ML estimates for known or invented materials (not simulated directly).

Compound	Theory	Remark	Hole barrier from the first layer into the second [eV]
β-AlIn0.5Ga0.5O3/β-Al0.75Ga1.25O3 on β-AlGaO3(−201)	an ML model of a dielectric-dependent hybrid+SOC	this method failed a lab check	0.4
Pb₀.₅Ca₀.₅TiO₃/Ba₀.₅Pb₀.₅Zr₀.₇₅Hf₀.₂₅O₃, (001) orientation, at the in-plane lattice constant of KNbO₃	an ML model of a dielectric-dependent hybrid+SOC	this method failed a lab check	0.6
BaTiO₃/BaTi₀.₇₅Zr₀.₂₅O₃, (001) orientation, at the in-plane lattice constant of KNbO₃	an ML model of a dielectric-dependent hybrid+SOC	this method failed a lab check	0.3
β-AlIn0.5Ga0.5O3/β-Al1.25In0.5Ga0.25O3 on β-Al1.25In0.25Ga0.5O3(010)	an ML model of a dielectric-dependent hybrid+SOC	this method failed a lab check	0.1
β-Ga₀.₅Al₁.₅O₃/β-Al₁.₂₅In₀.₅Ga₀.₂₅O₃, (010) orientation, at the in-plane lattice constant of β-Ga₂O₃	an ML model of a dielectric-dependent hybrid+SOC	this method failed a lab check	0.0
β-Al₁.₂₅In₀.₅Ga₀.₂₅O₃/β-AlGa₀.₅In₀.₅O₃, (−201) orientation, at the in-plane lattice constant of β-Al₀.₅In₀.₂₅Sc₁.₂₅O₃	an ML model of a dielectric-dependent hybrid+SOC	this method failed a lab check	-0.1
Pb₀.₅Ba₀.₅HfO₃/CaSn₀.₇₅Hf₀.₂₅O₃, (001) orientation, at the in-plane lattice constant of SrTiO₃	an ML model of a dielectric-dependent hybrid+SOC	this method failed a lab check	1.3
AgTa0.25Nb0.75O3/Ba0.5Ca0.5Sn0.25Ge0.75O3 on KTa0.25Nb0.75O3(001)	an ML model of a dielectric-dependent hybrid+SOC	this method failed a lab check	0.7
SrGeO₃/PbTiO₃, (001) orientation, at the in-plane lattice constant of PrScO₃	an ML model of a dielectric-dependent hybrid+SOC	this method failed a lab check	-0.9
SrHf0.75Ti0.25O3/CaSnO3 on BaSnO3(001)	an ML model of a dielectric-dependent hybrid+SOC	this method failed a lab check	0.4
KNbO₃/SrSn₀.₇₅Hf₀.₂₅O₃, (001) orientation, at the in-plane lattice constant of SrTiO₃	an ML model of a dielectric-dependent hybrid+SOC	this method failed a lab check	0.6
β-Ga₂O₃/β-Al₀.₇₅In₀.₅Ga₀.₇₅O₃, (001) orientation, at the in-plane lattice constant of β-Al₀.₇₅Ga₁.₂₅O₃	an ML model of a dielectric-dependent hybrid+SOC	this method failed a lab check	-0.2
AgNbO3/KTaO3 on Sr0.5Ca0.5HfO3(001)	an ML model of a dielectric-dependent hybrid+SOC	this method failed a lab check	0.7
β-Al₀.₂₅In₀.₂₅Ga₁.₅O₃/β-In₀.₅Al₁.₅O₃, (−201) orientation, at the in-plane lattice constant of β-Ga₂O₃	an ML model of a dielectric-dependent hybrid+SOC	this method failed a lab check	0.2
β-Al0.75In0.5Ga0.75O3/β-Al0.5Ga1.5O3 on β-Al0.75In0.5Ga0.75O3(−201)	an ML model of a dielectric-dependent hybrid+SOC	this method failed a lab check	0.2
BaTi₀.₂₅Hf₀.₇₅O₃/PbTiO₃, (001) orientation, at the in-plane lattice constant of Ba₀.₅Sr₀.₅HfO₃	an ML model of a dielectric-dependent hybrid+SOC	this method failed a lab check	-1.1
β-AlGa₀.₇₅In₀.₂₅O₃/β-Ga₂O₃, (001) orientation, at the in-plane lattice constant of β-Al₁.₂₅Ga₀.₇₅O₃	an ML model of a dielectric-dependent hybrid+SOC	this method failed a lab check	-0.1
Ag₀.₅Na₀.₅NbO₃/YLuO₃, (001) orientation, at the in-plane lattice constant of LaScO₃	an ML model of a dielectric-dependent hybrid+SOC	this method failed a lab check	0.2
Pb₀.₅Ba₀.₅TiO₃/NaTaO₃, (001) orientation, at the in-plane lattice constant of KTaO₃	an ML model of a dielectric-dependent hybrid+SOC	this method failed a lab check	1.0
Sr₀.₅Pb₀.₅Zr₀.₇₅Sn₀.₂₅O₃/KTaO₃, (001) orientation, at the in-plane lattice constant of SrTiO₃	an ML model of a dielectric-dependent hybrid+SOC	this method failed a lab check	1.2
LaIn₀.₂₅Sc₀.₇₅O₃/PbTi₀.₇₅Hf₀.₂₅O₃, (001) orientation, at the in-plane lattice constant of LaAl₀.₇₅Sc₀.₂₅O₃	an ML model of a dielectric-dependent hybrid+SOC	this method failed a lab check	-1.1
La₀.₅Y₀.₅Al₀.₂₅In₀.₇₅O₃/Sr₀.₅Ba₀.₅HfO₃, (001) orientation, at the in-plane lattice constant of SrTiO₃	an ML model of a dielectric-dependent hybrid+SOC	this method failed a lab check	0.6
SrTiO3/Y0.5Bi0.5ScO3 on K0.5Na0.5TaO3(001)	an ML model of a dielectric-dependent hybrid+SOC	this method failed a lab check	-0.7
KNbO3/K0.5Ag0.5Ta0.5Nb0.5O3 on NdGaO3(001)	an ML model of a dielectric-dependent hybrid+SOC	this method failed a lab check	-0.5